Estimates, from a fitted model

Columns: ML-estimated thermal conductivity [W/(cm K)]; ML-estimated bulk modulus B [GPa]
CrSi3O4: 0.070 75
SRu4P12: 0.092 166
IF (space group P2_1/c, No. 14): 0.0123 11.5
K6Zr2O7 (space group C2/c, No. 15): 0.0223 45.6
Tl3SbSe3: 0.00318 19.2
FeAg3As6Se10S2: 0.0054 28.6
Gd6CoSe2: 0.0218 55
Ge0.04Zn0.96Te (space group F-43m, No. 216): 0.074 48.8